These calculated values have been blurred a little, so none is exact

## polar orthorhombic HfO2, complex of carbon substituting for oxygen and magnesium at a hafnium site
approximate HSE06 results
remark: C_O–Mg_Hf(-2) has rearranged away from the named sites; the host may rearrange around C_O–Mg_Hf(-2)
transition level above valence band (-2/-4): 3.56 eV

## wurtzite GaN, fluorine atom occupying a nitrogen site next to a lithium atom occupying a gallium site
approximate HSE06 results
transition level for +1/0 relative to the VBM: -0.08 eV